Properties predicted by machine learning for possibly hypothetical materials (not simulated directly):

[ML-GW (G0W0 from r²SCAN)] gamma-orthorhombic B: predicted band gap = 2.18 eV
[ML-r²SCAN+rVV10 with HSE06 band edges] film of rhodium(001) on wolframite-type zinc tungstate (010): electron barrier = 0.82 eV
[ML-r²SCAN with HSE06 band edges] ordered In₀.₅Al₀.₅P (No. 122), Mg replacing In (remark: further charges may be stable): transition level above valence band (0/-1) = 0.06 eV
[ML-r2SCAN] Ir (Fm-3m), dilute La solute: heat of solution from its element = 1.77 eV
[ML-r²SCAN+rVV10] Cs2PdBrCl3 (Amm2): hole mass = 7.8 m_e
[ML-HSEsol] ordered Al₀.₅In₀.₅SiP₂ (No. 11) (remark: without LO-TO splitting): highest zone-center phonon = 537 cm-1
[ML-r2SCAN] Nb₆IrAu (No. 200): plasma frequency = 3.14 eV
[ML-r2SCAN] Sc (No. 229), chromium dissolved at low concentration: heat of solution from its element = 0.51 eV
[ML-r²SCAN+rVV10 with HSE06 band edges] Pm-3m SmRh(110) on P63/mmc Sc2O2S(0001) (remark: this method failed a lab check; 4f levels left out): electron barrier = 0.64 eV
[ML-PBEsol] Hf₃Cd₂NiGe₃O₁₅ (No. 2): predicted band gap = 1.41 eV
[ML-r²SCAN+rVV10 with HSE06 band edges] film of platinum(001) on rock salt-type magnesium oxide (001): electron barrier = 4.21 eV
[ML-r2SCAN] InGaP₂(001) with a lanthanum dicarbide overlayer: interface energy = -0.62 J/m²
[ML-HSE06] ZnSnO₂ (No. 156), (11-20) face, from the bulk band edges: ionization potential = 5.38 eV
[ML-HSE06 + spin-orbit coupling] AlₓGa₁₋ₓN (x = 0.5625)/In₀.₂₅Al₀.₁₈₇₅Ga₀.₅₆₂₅N grown on GaN(0001) (remark: this method failed a lab check): electron barrier from the first layer into the second = -1.11 eV
[ML-r2SCAN] InTi₂AsO₈ (No. 21), (101) face: ionization potential = 7.37 eV
[ML-r²SCAN+rVV10] titanium nitride (100)/monolayer α-In₂Se₃ (octahedral indium down): unrelaxed work of separation = 1.04 J/m²
[ML-r²SCAN+rVV10] ordered Sr₁.₅Ca₁.₅P₂ (No. 12): bulk modulus = 41.6 GPa
[ML-r²SCAN+rVV10] BL NiC₄N₂H₈O₄ (remark: this method failed a lab check): work of separation = 0.549 J/m²
[ML-r²SCAN+rVV10] amorphous zirconium tin oxide (Sn/(Zr+Sn) = 0.26) (remark: a learned potential made the glass): density = 5.76 g/cm³
[ML-r2SCAN] SrHgAu₄ (No. 187), (10-11) face: surface energy = 0.71 J/m2
[ML-r2SCAN] a-Fe–Co–Y–Se (35 at.% Fe, 30 at.% Co, 23 at.% Y and 12 at.% Se) (remark: a learned potential made the glass; the modulus is about 15% above a fully relaxed glass's): Young's modulus = 82 GPa
[ML-r²SCAN+rVV10] amorphous Si60Cu40 oxynitride with 45% N (remark: a learned potential made the glass): density = 3.52 g/cm³
[ML-RPBE] CeNi₃Zn₂ (No. 191), (11-21) face: adsorption energy of H by RPBE = -0.66 eV
[ML-r2SCAN] Ca₂₀Zn₃Ga₅Fe₂Ag₁₀ (No. 166): plasma frequency = 2.20 eV